| Compound | Space group | Case | Method | Remark | Result |
|---|---|---|---|---|---|
| Ru | P63/mmc | dilute Cr solute | ML-r2SCAN | - | solution enthalpy referenced to the pure solute element 0.19 eV |
| Cr₂MnTe₄ | Cm | - | ML-r2SCAN | - | free-carrier plasma frequency 1.82 eV |
| NaIn(PO₄)F | C2/c | - | ML-r2SCAN | - | low-frequency dielectric constant 8.9 |
| RaCaZn2Se4 | P21/c | - | ML-r2SCAN and r2SCAN+rVV10 | - | high-frequency dielectric constant ε∞ 5.72 |
| Cs₃GaP₂ | Ibam | (1 0 0) surface | ML-r2SCAN | - | valence band maximum below the vacuum level 1.50 eV |
| AcOI | P4/nmm | - | ML-r2SCAN | without LO-TO splitting | highest-frequency Γ mode without LO–TO splitting 422 cm-1 |
| a-Si₂₆.₁Mg₁₀.₅B₅.₅O₃₁.₈N₂₆.₁ | - | - | ML-r2SCAN+rVV10 | a learned potential made the glass | ΔEf -2.03 eV per atom |
| Cs₂HfW₂SeO₁₂ | C2/m | (0 1 0) surface | ML-r2SCAN | - | surface energy 0.75 J/m^2 |
| Ta₃Bi gate electrode on ZrO₂ | - | - | ML-r2SCAN | a learned potential made the glass; this method failed a lab check | EWF 4.11 eV |
| TaSb₂(20-1)/AlN(10-10) interface | - | - | ML-r2SCAN+rVV10 with HSE06 band edges | this method failed a lab check | Schottky barrier to the conduction band 2.83 eV |
| SrC₂ | C2/c | - | ML-r2SCAN | - | low-frequency dielectric constant 8.1 |
| pyrochlore Bi₂Os₂O₇ | - | (2 1 0) surface | ML-PBEsol | - | vacuum work function 4.52 eV |
| amorphous P0.8Mg0.2O1.6N0.4 on GaN | - | - | ML-r2SCAN with hybrid band edges | a learned potential made the glass; this method failed a lab check | conduction band offset (P₀.₈Mg₀.₂O₁.₆N₀.₄ relative to GaN) 4.17 eV |
| Ba₁₂InC₁₈H₄ | C2/m | - | ML-r2SCAN+rVV10 | - | bulk modulus B0 45.6 GPa |
| P42/mnm IrO2(110) on Pa-3 MgTe2(100) | - | - | ML-r2SCAN+rVV10 with HSE06 band edges | this method failed a lab check | Schottky barrier to the conduction band 1.32 eV |
| Ca₄Gd₄Cu₃O₁₅ | P1 | - | ML-HSE06, on the structure from r2SCAN | - | high-frequency dielectric constant ε∞ 6.04 |